Machine-learning estimates, not calculations

We ran ML-predicted HSE06 hybrid DFT on the (P_O + Na_i) complex in α-Al2O3 and found that its E_b (> 0 is attractive) for (P_O-Na_i)⁰ formed from P_O⁻ + Na_i⁺ is 0.82 eV. We ran estimated HSE06 hybrid DFT on the (C_Ga + Mo_Ga) complex in wurtzite GaN and found that its E_b (> 0 is attractive) for neutral defects is 0.87 eV. When the (Vac_Ga + C_i) complex in β-Ga2O3 [C2/m] is calculated with ML-HSE06 hybrid DFT, the E_b (> 0 is attractive) for neutral defects is 6.97 eV. When the (Ta_Zr + Cu_i) complex in baddeleyite (ZrO2) is calculated with ML-HSE06 hybrid DFT, the E_b (> 0 is attractive) for neutral defects is 0.62 eV. When the (Cu_i + K_i) complex in α-quartz SiO2 [P3221] is calculated with ML-HSE06 hybrid DFT, the E_b (> 0 is attractive) for neutral defects is 4.17 eV.